amorphous Sn59Mg41 oxide | ML-r2SCAN+rVV10 (remark: a learned potential made the glass) | formation energy relative to the pure elements: -2.14 eV atom⁻¹
amorphous Ge0.13Sb0.55Te0.32 | ML-r2SCAN+rVV10 (remark: a learned potential made the glass) | formation energy relative to the pure elements: 0.09 eV atom⁻¹
amorphous Fe0.47Si0.17N0.11H0.25 (mass density 1.703 g cm⁻³) | ML-r2SCAN+rVV10 (remark: a learned potential made the glass) | formation energy relative to the pure elements: 0.08 eV atom⁻¹
amorphous Al0.15Te0.69S0.16 | ML-r2SCAN+rVV10 (remark: a learned potential made the glass) | formation energy relative to the pure elements: -0.20 eV atom⁻¹
amorphous Ti0.55Nb0.45O2.225 | ML-r2SCAN+rVV10 (remark: a learned potential made the glass) | formation energy relative to the pure elements: -3.08 eV atom⁻¹
amorphous Ga0.45Zn0.25In0.19Sn0.11O1.43 | ML-r2SCAN+rVV10 (remark: a learned potential made the glass) | formation energy relative to the pure elements: -1.84 eV atom⁻¹
amorphous W0.97H0.03 (mass density 2.300 g cm⁻³) | ML-r2SCAN+rVV10 (remark: a learned potential made the glass) | formation energy relative to the pure elements: 0.55 eV atom⁻¹
amorphous Hf0.6B0.4O1.8 | ML-r2SCAN+rVV10 (remark: a learned potential made the glass) | formation energy relative to the pure elements: -3.31 eV atom⁻¹
amorphous Sn0.36P0.23Te0.41 | ML-r2SCAN+rVV10 (remark: a learned potential made the glass) | formation energy relative to the pure elements: -0.02 eV atom⁻¹
amorphous Si0.1Te0.38S0.52 | ML-r2SCAN+rVV10 (remark: a learned potential made the glass) | formation energy relative to the pure elements: -0.14 eV atom⁻¹
amorphous Hf0.64Ga0.3Si0.06O1.85 | ML-r2SCAN+rVV10 (remark: a learned potential made the glass) | formation energy relative to the pure elements: -3.22 eV atom⁻¹
amorphous Ni0.52Nb0.23Al0.2W0.05 | ML-r²SCAN (remark: a learned potential made the glass) | formation energy relative to the pure elements: -0.21 eV atom⁻¹
amorphous Co0.75Ta0.11B0.14 | ML-r²SCAN (remark: a learned potential made the glass) | formation energy relative to the pure elements: 0.02 eV atom⁻¹
amorphous Ge0.45Si0.37W0.18O2.18 | ML-r2SCAN+rVV10 (remark: a learned potential made the glass) | formation energy relative to the pure elements: -2.24 eV atom⁻¹
amorphous In46Al28Hf26 oxide | ML-r2SCAN+rVV10 (remark: a learned potential made the glass) | formation energy relative to the pure elements: -2.72 eV atom⁻¹
amorphous Co49Ni38B13 | ML-r²SCAN (remark: a learned potential made the glass) | formation energy relative to the pure elements: 0.06 eV atom⁻¹
amorphous La0.55Nb0.31Si0.14O1.88 | ML-r2SCAN+rVV10 (remark: a learned potential made the glass) | formation energy relative to the pure elements: -3.42 eV atom⁻¹
amorphous Ge0.28As0.19Sb0.34S0.19 | ML-r2SCAN+rVV10 (remark: a learned potential made the glass) | formation energy relative to the pure elements: 0.02 eV atom⁻¹
amorphous ZrMgBOxNy (Zr:Mg:B = 58:33:9, O:N = 52:48) | ML-r2SCAN+rVV10 (remark: a learned potential made the glass) | formation energy relative to the pure elements: -2.38 eV atom⁻¹
amorphous B0.39Si0.33Al0.28O1.665 | ML-r2SCAN+rVV10 (remark: a learned potential made the glass) | formation energy relative to the pure elements: -2.84 eV atom⁻¹
amorphous Cu73Zr16Si11 oxide | ML-r2SCAN+rVV10 (remark: a learned potential made the glass) | formation energy relative to the pure elements: -1.94 eV atom⁻¹
amorphous Te0.81Sc0.19O1.905 | ML-r2SCAN+rVV10 (remark: a learned potential made the glass) | formation energy relative to the pure elements: -1.52 eV atom⁻¹
amorphous P0.78Mg0.18Ge0.04O2.21 | ML-r2SCAN+rVV10 (remark: a learned potential made the glass) | formation energy relative to the pure elements: -2.42 eV atom⁻¹
amorphous Ba0.26Ta0.19N0.55 (mass density 3.314 g cm⁻³) | ML-r2SCAN+rVV10 (remark: a learned potential made the glass) | formation energy relative to the pure elements: -0.86 eV atom⁻¹
amorphous N-H (6 at.% H, balance N, mass density 3.464 g cm⁻³) | ML-r2SCAN+rVV10 (remark: a learned potential made the glass) | formation energy relative to the pure elements: 0.13 eV atom⁻¹
amorphous Sn0.39In0.33Ga0.28 | ML-r2SCAN+rVV10 (remark: a learned potential made the glass) | formation energy relative to the pure elements: 0.09 eV atom⁻¹
amorphous Si0.52Y0.48O1.76 | ML-r2SCAN+rVV10 (remark: a learned potential made the glass) | formation energy relative to the pure elements: -3.42 eV atom⁻¹
amorphous In0.56Hf0.24La0.2O1.62 | ML-r2SCAN+rVV10 (remark: a learned potential made the glass) | formation energy relative to the pure elements: -2.69 eV atom⁻¹
amorphous Ga0.18B0.53H0.29 (mass density 1.965 g cm⁻³) | ML-r2SCAN+rVV10 (remark: a learned potential made the glass) | formation energy relative to the pure elements: 0.11 eV atom⁻¹
amorphous Ba0.57La0.33Ti0.1O1.265 | ML-r2SCAN+rVV10 (remark: a learned potential made the glass) | formation energy relative to the pure elements: -3.24 eV atom⁻¹
amorphous Zn0.77Zr0.17In0.06O1.2 | ML-r2SCAN+rVV10 (remark: a learned potential made the glass) | formation energy relative to the pure elements: -2.03 eV atom⁻¹
amorphous Co0.6B0.33P0.07 | ML-r²SCAN (remark: a learned potential made the glass) | formation energy relative to the pure elements: -0.08 eV atom⁻¹